Approximate values from a learned model for materials that may not exist (not calculations):

[ML-r2SCAN+rVV10 with HSE06 band edges] Cu2O (110) covered by Sb (0001) (remark: this method failed a lab check): Schottky barrier height for electrons = 1.06 eV
[ML-r2SCAN] TeRuGe2 (P21/m), (2 1 -2) facet: surface formation energy = 0.73 J/m2
[ML-r2SCAN and HSE06] BaRuBiO6 (P312): electronic dielectric constant = 4.96
[an ML model of a dielectric-dependent hybrid + SOC] LaLuO3/YInO3 heterojunction on a (001) SrHfO3 substrate (remark: this method failed a lab check): band offset VBM(LaLuO3) − VBM(YInO3) = 0.24 eV
[ML-r2SCAN+rVV10] Ca2SnN2Se (I-4m2), (1 1 6) facet: ionisation energy = 4.14 eV
[ML-r2SCAN+rVV10] Nb2C (100) on Mo2B (001) (remark: this method failed a lab check): work of separation = 4.88 J/m2
[ML-HSE06] TbRbSe2 (P-421m): electronic dielectric constant = 4.97
[ML-r2SCAN] NiAl in contact with InGaP2 (001): interfacial energy = 1.06 J/m2